ML-r2SCAN+U predicts that LiV2Cu2AgF14 (space group C2/c, monoclinic) (calculated at 300 K) has a k_L (no isotope scattering) of 1.15 W/mK. ML-r2SCAN predicts that Ba2Fe2OSe2F2 (space group I4/mmm, tetragonal) (calculated at 300 K) has a k_L (no isotope scattering) of 3.12 W/mK. ML-r2SCAN gives ordered Sr0.5Ca0.5O (space group R-3m, rhombohedral) (calculated at 300 K) a k_L (no isotope scattering) of 8.8 W/mK. ML-r2SCAN predicts that ScV3O9 (space group P21/m) has an isotopically pure average lattice thermal conductivity at room temperature (r2SCAN, BTE) of 3.4 W/mK. ML-r2SCAN gives K4HgCdAsP (space group R3m, rhombohedral) (calculated at 300 K) a k_L (no isotope scattering) of 0.65 W/mK. ML-r2SCAN predicts that ordered Sn0.75Si0.25O2 (space group Immm, orthorhombic) has an isotopically pure average lattice thermal conductivity at room temperature (r2SCAN, BTE) of 17.2 W/mK. ML-r2SCAN gives Li2TiH6 (space group P42/mnm, tetragonal) (calculated at 300 K) a k_L (no isotope scattering) of 7.6 W/mK. ML-r2SCAN+rVV10 predicts that Sr21B6N20 (space group P1, triclinic) has an isotopically pure average lattice thermal conductivity at room temperature (r2SCAN, BTE) of 1.51 W/mK. ML-r2SCAN gives ErWO4Cl (space group C2/m, monoclinic) (calculated at 300 K) a k_L (no isotope scattering) of 1.95 W/mK. ML-r2SCAN predicts that cesium zinc trifluoride (CsZnF3) (space group P63/mmc, hexagonal) (calculated at 300 K) has a k_L (no isotope scattering) of 2.22 W/mK. ML-r2SCAN gives Sr2GaNbO6 (space group I4/m, tetragonal) an isotopically pure average lattice thermal conductivity at room temperature (r2SCAN, BTE) of 4.0 W/mK. ML-r2SCAN+rVV10 gives CdSiP2 (space group I-42d) an isotopically pure average lattice thermal conductivity at room temperature (r2SCAN, BTE) of 13.5 W/mK. ML-r2SCAN predicts that MgAl6SiAs8 (space group P-421m, tetragonal) has an isotopically pure average lattice thermal conductivity at room temperature (r2SCAN, BTE) of 42 W/mK. ML-r2SCAN gives zinc disulfate (ZnS2O7) (space group P-1, triclinic) (calculated at 300 K) a k_L (no isotope scattering) of 1.45 W/mK. ML-r2SCAN predicts that Cu2In2SnS5 (space group P1) (at 300 K) has a k_L (no isotope scattering) of 3.4 W/mK. ML-r2SCAN+rVV10 gives Sr3Ca8Mg9Cd12O32 (space group C2) (temperature: 300) an isotopically pure average lattice thermal conductivity at room temperature (r2SCAN, BTE) of 4.1 W/mK. ML-r2SCAN+rVV10 gives Be2PdSe3 (space group P42/mmc, tetragonal) (calculated at 300 K) a k_L (no isotope scattering) of 38 W/mK. ML-r2SCAN+U predicts that CoFeNb4O12 (space group Cmmm, orthorhombic) (calculated at 300 K) has a k_L (no isotope scattering) of 4.5 W/mK. ML-r2SCAN+U gives CaMn4Zn3Si8O24 (space group P-1, triclinic) (calculated at 300 K) a k_L (no isotope scattering) of 3.03 W/mK. ML-r2SCAN predicts that ZrTl2Se2S (space group P21212, orthorhombic) has an isotopically pure average lattice thermal conductivity at room temperature (r2SCAN, BTE) of 0.46 W/mK. ML-r2SCAN gives Ca2Cu2Te3 (space group P-3m1, trigonal) (calculated at 300 K) a k_L (no isotope scattering) of 2.11 W/mK. ML-r2SCAN+rVV10 predicts that Ba3NbAs3O (space group Pnma, orthorhombic) (calculated at 300 K) has a k_L (no isotope scattering) of 2.13 W/mK. ML-r2SCAN gives ordered SnSe1.5S0.5 (space group C2, monoclinic) (calculated at 300 K) a k_L (no isotope scattering) of 2.61 W/mK. ML-r2SCAN+rVV10 gives Ca5As4 (space group Cmce) (at 300 K) a k_L (no isotope scattering) of 2.08 W/mK.